ML estimates for real and hypothetical materials (not first-principles results):

Pm-3m MgAu(111) on P3121 Te(10-10) by ML-r²SCAN+rVV10 with HSE06 band edges (remark: this method failed a lab check) => electron barrier 0.24 eV
fcc silver (111) on top of tetragonal Ba2ZnN2 (110) by ML-r²SCAN+rVV10 with HSE06 band edges (remark: this method failed a lab check) => electron barrier 0.17 eV
β-W (100) on top of orthorhombic AgCu2PS4 (110) by ML-r²SCAN+rVV10 with HSE06 band edges (remark: this method failed a lab check) => electron barrier 1.59 eV
orthorhombic ruthenium diboride (001) on top of tetragonal tin(IV) fluoride (001) by ML-r²SCAN+rVV10 with HSE06 band edges (remark: this method failed a lab check) => electron barrier 0.07 eV